amorphous Fe89Ni6W5 / ML-r2SCAN (remark: a learned potential made the glass) / density: 8.53 g/cm³
monolayer MoSSe (Se side down) on Tl(0001) / ML-r²SCAN+rVV10 / unrelaxed work of separation: 0.46 J/m²
Po1 S2 Zn3 (space group Cc), interstitial Po (Po_i) / ML-r²SCAN with HSE06 band edges (remark: further charges may be stable) / transition level above valence band (+1/0): 0.67 eV
(010)-oriented C30H30N8O6 surface (space group P-1), from the bulk band edges / ML-HSE06 / ionization energy: 5.78 eV
O3 Pb2 Ti1 (space group P4mm) / ML-r2SCAN / shear modulus: 26.6 GPa
Al1 Mg1 Sb1 Te1 (space group Pmn21) / ML-rev-vdW-DF2 / predicted band gap: 1.54 eV
O3 S2 (space group Fm-3m) / ML-r2SCAN / mean linear thermal expansion at 300 K: 29.8 ppm/K
(120)-oriented Be2 Mg1 Se3 surface (space group P4/m) / ML-r²SCAN+rVV10 / ionization energy: 6.22 eV
FrMnF3 (space group Ima2), (010) surface / ML-r²SCAN+rVV10 / ionization energy: 3.93 eV
Gd2 O7 Zr2 (space group C2/m) / ML-PBE0 / static permittivity: 10.9
NbC(001) (rock salt type) with a Cu(111) overlayer / ML-r²SCAN+rVV10 (remark: this method failed a lab check) / work of separation: 2.38 J/m²
CsZnAl2P3 (space group Ama2) / ML-r2SCAN / predicted band gap: 1.14 eV
amorphous Sn74Ga15In11 oxide / ML-r²SCAN+rVV10 (remark: a learned potential made the glass) / formation energy: -1.78 eV/atom
Mg2 P3 Y3 (space group Cmcm) / ML-r2SCAN / energy of formation: -1.19 eV/atom
(112)-oriented Ge3 W7 surface (space group P4/mmm) / ML-r2SCAN / surface energy: 2.11 J/m2
Re-terminated ReB2(0001) (rhenium diboride type) with a CoAl(110) overlayer / ML-r²SCAN+rVV10 (remark: this method failed a lab check) / work of separation: 4.78 J/m²
Ga1 Lu1 O3 (space group P63/mmc), O diffusion via vacancies, ion charge: -2, path: the easiest / ML-HSE06 on a learned potential's paths / migration barrier: 0.96 eV
(130)-oriented Ba1 Co1 Si2 surface (space group Cmcm) / ML-r2SCAN / work function: 3.06 eV
cubic ThN(111)/body-centered tetragonal In(101) / ML-r²SCAN+rVV10 (remark: this method failed a lab check) / work of separation: 2.27 J/m²
(010)-oriented O2 Pd2 Rh1 Si1 surface (space group Fmm2) / ML-BEEF-vdW, on RPBE's structures / adsorption energy of N by BEEF-vdW: 1.42 eV
Mn3 Ni2 O8 (space group R-3m) / ML-r²SCAN+U / energy of formation: -1.64 eV/atom
trigonal Ac2O3(0001)/rhombohedral RbLaS2(10-14), lattice match 2 / ML-r²SCAN+rVV10 (remark: this method failed a lab check) / work of separation: 0.71 J/m²
Cu2InAl3 (space group P-4m2), (001) surface / ML-r2SCAN / work function: 4.21 eV
Fd-3m YRh2(100) on Pm-3m Na3OCl(100) / ML-r²SCAN+rVV10 with HSE06 band edges (remark: this method failed a lab check) / electron barrier: 0.20 eV
Zr3NbO (space group Pm-3m) / ML-r²SCAN+rVV10 / energy of formation: -1.16 eV/atom
a-Al2O3 covered by crystalline HfTi / ML-r2SCAN (remark: a learned potential made the glass) / unrelaxed work of separation: 4.25 J/m²
Ba1 Mg3 Zn1 (space group P21/m) / ML-r2SCAN / predicted band gap: 0.00 eV
Ga2 Se3 (space group C2/m), vacant Se site (Va_Se) / ML-DD-RSH-CAM (remark: further charges may be stable) / transition level above valence band (+1/0): 0.96 eV
beta-LiAlH4, Al/Li site exchange, charge: 0 / ML-r2SCAN / energy to exchange two nearby atoms: 1.99 eV
(10-10)-oriented Pd1 Pt2 surface (space group P-3m1) / ML-RPBE / surface energy: 1.43 J/m2
(110)-oriented Co1 F6 Fe1 Fr1 surface (space group Imma), from the bulk band edges / ML-r²SCAN+rVV10 / ionization energy: 5.68 eV
film of tetragonal GeO2(110) on cubic MgAl2O4(111), lattice match 2 / ML-r²SCAN+rVV10 with HSE06 band edges / valence offset (film less substrate): -1.60 eV